Estimated by a model fitted to DFT

ML-predicted HSE06 run on HfSiO4 (I41/amd), Sc-on-Hf substitution as a nearest neighbour of In occupying one Si site finished: energy released by the reaction In_Si(0) + Sc_Hf(-1) → In_Si–Sc_Hf(-1) = 0.3 eV
ML-predicted HSE06 run on InGaZnO4 (P2/m), Be_In-Te_O pair, an ordered alloy finished: complex binding energy for total charge +4 = 2.82 eV
ML-HSE06 run on low quartz (SiO2), one Na atom in an interstitial position next to Lu on the Si sublattice finished: binding energy of the neutral pair = 6.89 eV
ML-estimated HSE06 run on β-Si3N4 (P63/m), complex of C on the Si sublattice and Fe substituting for Si at nearest-neighbour separation finished: fixed-charge binding energy (q = -4) = -0.62 eV
surrogate HSE06 run on romarchite (SnO), K occupying one Sn site immediately neighbouring substitutional Re on the Sn site finished: fixed-charge binding energy for K_Sn(-1) + Re_Sn(+3) → K_Sn–Re_Sn(+2) = 0.75 eV
estimated HSE06 run on diamond cubic Si (Fd-3m), interstitial Mn next to interstitial Si finished: binding energy (positive if they attract) (between neutral defects) = 2.36 eV
ML-HSE06 run on SiGe, ordered as zinc blende (the real alloy is random), Cu on Si's site next to interstitial Fe finished: binding energy of the complex formed via Cu_Si(-1) + Fe_i(0) → Cu_Si–Fe_i(-1) = 0.92 eV
estimated HSE06 run on molybdenite (MoS2) (P63/mmc), first-neighbour pair formed by C substituting for Mo and the Fe_Mo substitutional defect finished: binding energy (positive if they attract) (C_Mo(0) + Fe_Mo(0) → C_Mo–Fe_Mo(0)) = 0.03 eV
ML-HSE06 run on Si2N2O (Cmc21), Al on Si's site next to Ta on Si's site finished: binding energy for E_F pinned at the conduction band's bottom = -0.49 eV
surrogate HSE06 run on HfO2 (Pca21), tantalum replacing a hafnium atom next to a K_i interstitial finished: binding energy (positive if they attract) (between neutral defects) = 1.17 eV
ML-predicted HSE06 run on zinc-blende CdTe, complex of Br in place of one Te atom and a Ti atom occupying a Cd site finished: binding energy for Br_Te(+1) + Ti_Cd(+2) → Br_Te–Ti_Cd(+3) = -0.66 eV
surrogate HSE06 run on β-Ga2O3, Y-on-Ga substitution and the Si_O substitutional defect on neighbouring sites finished: binding energy (positive if they attract) (Si_O(+2) + Y_Ga(0) → Si_O–Y_Ga(+2)) = 0.16 eV